A fitted model's guesses for possibly hypothetical materials (not simulated directly):

Calculations on P4S6 (tetraphosphorus hexasulfide) [Fd-3m, no. 227] with ML-r2SCAN+rVV10 yield a Young's modulus E of 14.4 GPa. Calculations on Ca3Mg7Al3Sn6 [I-43m] with ML-DFT-r2SCAN yield a real permittivity ε′ at 633 nm of 8.4. With ML-DFT-r2SCAN, we obtain for Zr14ErY7Si29 [Immm, no. 71] a dip reflectance of 46.3 %. With ML-r2SCAN+rVV10, we obtain for W4VS10 [R3m, no. 160] a J_s of 0.021 T.